These calculated values have been blurred a little, so none is exact.

Q: What is the approximate HSE06 hybrid DFT E_bind for F_{N}^{2+} + O_{N}^{+} → (F_{N}-O_{N})^{3+} (positive means attraction) for the F_{N}–O_{N} complex in GaN? A: -0.83 eV.
If you need the trap depth Ec − Et (2+/3+) for N on O's site next to N on O's site in monoclinic ZrO2 (P21/c), approximate HSE06 hybrid DFT gives about 3.22 eV.
The migration barrier in the (1 0 0) plane for interstitial B diffusion in YF3 (No. 62, orthorhombic, charge state -1, unpaired electrons: 2) (remark: In HSE06 the form with 0 unpaired electrons is 0.13 eV lower, and its own barrier is 1.29 eV), according to approximate HSE06 hybrid DFT, is 1.64 eV.
In approximate r2SCAN (VASP, unrelaxed, cutoff ev: 450, datasets: semicore, k points: 2), the impurity segregation energy from the bulk associated with the Se-on-Si substitution with 6 Ti and 1 Si neighbours in the film of the a-Ti0.50Si0.50-on-Si contact (site 13, sample 8) is -2.60 eV.
Turning to the N_{O}–Ti_{Hf} complex in ordered Hf0.5Zr0.5O2 (No. 7, alloy in an ordered configuration), the approximate HSE06 hybrid DFT metastable trap depth Ec − Et (2+/3+) amounts to 3.10 eV.
In the approximate HSE06 hybrid DFT description of the Ga_{Al}–N_{i} complex in AlN, the trap depth Ec − Et (+/2+) is about 4.74 eV.
With exchange and correlation described by approximate r2SCAN meta-GGA, the vacancy formation energy for diffusion of W-site Re via W vacancies in W (remark: The final single points moved r2SCAN's barrier by +0.27 eV, so it depends on the k-points, or on which electronic state a run finds) is about 3.36 eV.
Within approximate r2SCAN (VASP, relaxed), the impurity segregation energy from the bulk for gallium replacing silicon at site 2 (surrounded by 2 Ti and 3 Si) in atomic plane 1 of sample 6 of an amorphous Ti0.50Si0.50 contact on silicon comes to about -1.17 eV.
Estimated segregation free energy at grain boundaries (ΔF_seg) for Ru with In in solid solution (400 K) (approximate r2SCAN meta-GGA): about -0.9 eV.
For Cu with Ga in solid solution (550 K), the approximate r2SCAN meta-GGA segregation free energy at grain boundaries (ΔF_seg) is -0.1 eV.
For reference, the approximate r2SCAN (Ansatz, relaxing) per-defect segregation energy for the second configuration of the Mo Σ7(123) GB with O segregated to interstitial site 3 is -2.97 eV.
The short answer is that the approximate r2SCAN+rVV10 with HSE06 band edges conduction band lineup (SiGe measured from MoS2) for the cubic SiGe (110)/hexagonal MoS2 (0001) heterojunction is about 0.33 eV.
With approximate HSE06 hybrid DFT, the ΔEm ([0 1 0] direction) for interstitial Al diffusion in YF3 (No. 62, orthorhombic, charge state +3) is 2.23 eV.
For the segregation energy relative to bulk germanium for C in place of Ge or Si at the interface of Ge on Si(001) (1.69×10¹⁴ per cm²), the approximate HSE06 hybrid DFT value is -0.41 eV.
